Provenance: each value below was estimated by a machine-learned model emulating the named method, and none was calculated or measured. Some random noise has been added.

Turning to diamond-cubic Ge (Fd-3m) containing interstitial W attached to the Bi2V complex, the ML-estimated HSE06 trap binding energy (last interstitial only, all species neutral, positive if trapped) amounts to 2.1 eV.
Property: complex binding energy (isolated defects minus complex) for neutral defects; system: a substitutional C atom next to a Hf interstitial defect in silicon-I; ML-estimated HSE06 value: about 0.2 eV.
With the ML-estimated HSE06 functional, the total association energy (energy released when the vacancy and all dopants come together, all species neutral) for a single B2Bi2V defect in elemental silicon works out to about 5.4 eV.
The predicted E$_{b}$ (positive = bound) for neutral defects for the $\mathrm{Ba_{Ge}}$–$\mathrm{Na_{Ge}}$ center in germanium, using ML-estimated HSE06, is 3.13 eV.
In ML-estimated HSE06, the binding energy of the complex (neutral pair from neutral constituents, energy released on pairing) associated with La on Ge's site next to Na on Ge's site in diamond-cubic Ge (Fd-3m) is about 2.7 eV.
ML-estimated HSE06 binding energy (positive if they attract) (between neutral defects) for a substitutional sodium impurity adjacent to a substitutional ruthenium impurity in α-Ge: about 1.7 eV.
Method: ML-estimated HSE06; property: binding energy (neutral pair from neutral constituents, energy released on pairing); structure: Cu on Ge's site next to F on Si's site in zinc-blende SiGe (F-43m, an ordered alloy); value: 1.8 eV.
The table lists the ML-estimated HSE06 binding energy (positive if they attract) (between neutral defects) for a defect pair of Cd replacing Ge and H replacing Ge in zinc-blende Si0.5Ge0.5 (atomically ordered alloy) as about 1.5 eV.
For Ag on Si's site next to interstitial Nb in zinc-blende SiGe (F-43m, an ordered alloy), the complex binding energy for neutral pair from neutral constituents (> 0 is attractive) at the ML-estimated HSE06 level of theory is about 1.9 eV.
Here the binding energy for neutral pair from neutral constituents (isolated defects minus complex) for the Sr$_{Ge}$-Ga$_{Ge}$ associate in diamond-cubic Ge (Fd$\bar{3}$m, No. 227) is given by ML-estimated HSE06 as about 0.6 eV.
For the cumulative binding energy of the dopant-decorated vacancy BSeV in diamond-cubic Ge (Fd$\bar{3}$m) (remark: all defects neutral), ML-estimated HSE06 yields about 2.5 eV.
Within ML-estimated HSE06, the binding energy (positive if they attract) (between neutral defects) for a vacancy of Ge next to interstitial Ni in diamond-cubic Ge (Fd-3m) comes to 3.1 eV.
According to ML-estimated HSE06, the binding energy (> 0 is attractive) for neutral pair from neutral constituents for the Ti_Ge-Ti_i associate in Ge equals 1.5 eV.
Entry for the complex formed by substitutional magnesium and a platinum interstitial defect in diamond-cubic germanium (#227): ML-estimated HSE06 complex binding energy (neutral defects, energy released on pairing) = about 1.9 eV.
